Estimates for ideal, clean interfaces

* rutile-type RuO2(100) on hexagonal TiSe(10-10): ML-estimated r2SCAN+rVV10 ideal work of separation 2.96 J m-2
* cubic Nb3Al2C(100) on cubic Y2Ti2O7(100): ML-estimated r2SCAN+rVV10 (remark: this method failed a lab check: work of separation) ideal work of separation 2.21 J m-2
* hexagonal Hf5Si3(10-11) on hexagonal Hf5Ge3(10-11): ML-estimated r2SCAN+rVV10 ideal work of separation 3.66 J m-2
* trigonal Ge2Sb2Te5(0001) on hexagonal CdSe(0001)A: ML-estimated r2SCAN+rVV10 ideal work of separation 0.26 J m-2
* trigonal IrGe4(0001) on trigonal MgO2H2(0001): ML-estimated r2SCAN+rVV10 (remark: this method failed a lab check: work of separation) ideal work of separation 0.35 J m-2
* I4/mcm Hf2Si(001) on P63/mmc Ti(10-10): ML-estimated r2SCAN+rVV10 ideal work of separation 4.34 J m-2
* Pnma Nb2C(100) on P-421m BaS3(101): ML-estimated r2SCAN+rVV10 (remark: this method failed a lab check: work of separation) ideal work of separation 3.19 J m-2
* cubic HoTl(111) on face-centered cubic Pd(100): ML-estimated r2SCAN+rVV10 ideal work of separation 3.94 J m-2
* Pn-3m SiC2N4(100) on Fm-3m BaS(100): ML-estimated r2SCAN+rVV10 ideal work of separation 0.75 J m-2
* B2 NdCd(111) on hexagonal TaSi2(10-11): ML-estimated r2SCAN+rVV10 ideal work of separation 2.75 J m-2
* cubic GaAs(111)B on rhombohedral Cs2O(0001): ML-estimated r2SCAN+rVV10 ideal work of separation 0.56 J m-2
* marcasite-type NiSb2(101) on cubic ScPdSb(100): ML-estimated r2SCAN+rVV10 (remark: this method failed a lab check: work of separation) ideal work of separation 1.74 J m-2